Surrogate-model predictions

ferroelectric orthorhombic HfO2, Fe_Hf-Sc_Hf pair; ML-HSE06; binding energy (positive if they attract) (Fe_Hf(0) + Sc_Hf(-1) → Fe_Hf–Sc_Hf(-1)) 0.11 eV
wurtzite GaN, Ga_i interstitial beside Fe on the Ga site; ML-estimated HSE06; charge-conserving binding energy for Fe_Ga(-1) + Ga_i(+1) → Fe_Ga–Ga_i(0) 1.95 eV
4H-SiC, Mo on C's site next to interstitial N; ML-predicted HSE06; binding energy (positive if they attract) (Mo_C(0) + N_i(-1) → Mo_C–N_i(-1)) 1.03 eV
zinc-blende GaAs [F-43m], Si-on-Ga substitution immediately neighbouring interstitial C; estimated HSE06; equilibrium binding energy at the valence band's top 0.18 eV
HfZrO4 [Pc], nearest-neighbour configuration of substitutional S on the O site and a single Al atom replacing Hf, an ordered alloy; surrogate HSE06; binding energy (positive if they attract) (between neutral defects) 1.97 eV
α-Al2O3, Br on O's site next to Li on Al's site; surrogate HSE06; binding energy (positive if they attract) (between neutral defects) 8.62 eV
zinc-blende GaP, first-neighbour pair formed by a single Li atom replacing Ga and interstitial Cu; estimated HSE06; binding energy in the neutral charge state 3.01 eV
α-quartz SiO2, Al_Si-N_O complex; ML-estimated HSE06; binding energy for Al_Si(+1) + N_O(+1) → Al_Si–N_O(+2) 2.66 eV
Si-I, substitutional silver on the silicon sublattice paired with nitrogen at a silicon site; ML-predicted HSE06; complex binding energy for total charge +1 1.61 eV
rutile SnO2 [P42/mnm], Si at a site normally held by Sn in the first coordination shell of the Y-on-Sn substitution; surrogate HSE06; energy released by the reaction Si_Sn(0) + Y_Sn(-1) → Si_Sn–Y_Sn(-1) 0.36 eV
monoclinic ZrO2 [P21/c], complex of strontium substituting for zirconium and a Co_i interstitial; ML-predicted HSE06; fixed-charge binding energy (q = -3) 0.11 eV
β-Ga2O3, 1NN complex of the H interstitial with a single Cu atom replacing Ga; estimated HSE06; energy lowering upon pairing, Cu_Ga(0) + H_i(+1) → Cu_Ga–H_i(+1) 0.5 eV